| compound | symmetry | theory | result |
|---|---|---|---|
| monoclinic As2AuCuRb4 | #12 | ML-r²SCAN + SOC | conduction band spin-splitting energy 0.0 meV |
| Pt(100)/InTaO4(11-1) junction | - | ML-r²SCAN+rVV10 | interface dipole (ID) 0.42 eV |